The ML-estimated highest zone-center phonon frequency of ZnCuSO, for what it's worth, is 510 cm-1. The ML-estimated highest zone-center phonon frequency of Cs2SB2, for what it's worth, is 1100 cm-1. The ML-estimated highest zone-center phonon frequency of NdGa3(LaO3)4, for what it's worth, is 720 cm-1. The ML-estimated highest zone-center phonon frequency of Ba0.6Sr1.4Fe0.47Ni0.5P0.94O6, for what it's worth, is 1000 cm-1. The ML-estimated highest zone-center phonon frequency of CsTiCl3, for what it's worth, is 340 cm-1. The ML-estimated highest zone-center phonon frequency of NiN2, for what it's worth, is 1100 cm-1. The ML-estimated highest zone-center phonon frequency of YNdO3 (Pnma), for what it's worth, is 610 cm-1.